trigonal W2Ti2C3 (No. 156) was studied in ML-PBEsol, where its formation energy equals -0.58 eV per atom.